## monoclinic Ga<sub>7</sub>InN<sub>8</sub> (space group Cm, #8), substitutional oxygen on the nitrogen site (ON)
ML-r2SCAN with HSE06 band edges results
remark: further charges may be stable
transition level above valence band (+1/0): 2.70 eV

## In2AsS4 (space group Fm-3m)
ML-r2SCAN, quasi-harmonic to first order results
mean linear thermal expansion at 300 K by r2SCAN: 17.7 10⁻⁶/K

## Nb<sub>3</sub>Pt on AlN(000-1)
ML-r2SCAN with HSE06 band edges results
remark: this method failed a lab check
electron barrier: 2.05 eV

## Th(111) deposited on LaSe(100)
ML-r2SCAN+rVV10 results
remark: this method failed a lab check
work of separation: 1.33 J/m²

## orthorhombic IrNbSi (space group Ima2, #46)
ML-r²SCAN results
shear modulus: 122 GPa

## tetragonal Sn<sub>2</sub>ScNi<sub>2</sub>Sb<sub>2</sub> (space group P4<sub>2</sub>/mmc, #131)
ML-r²SCAN results
plasma frequency: 3.96 eV

## monoclinic Ni<sub>2</sub>CaSi<sub>2</sub> (space group P2, #3)
ML-r²SCAN results
mean linear thermal expansion at 300 K: 10.9 ppm/K

## trigonal Po<sub>2</sub>As<sub>6</sub>Se<sub>4</sub>S<sub>3</sub> (space group P3<sub>1</sub>, #144), temperature: 300
ML-r2SCAN+rVV10 results
mean lattice thermal conductivity with one isotope of each element at 300 K by the Boltzmann equation in r2SCAN: 0.91 W/(m K)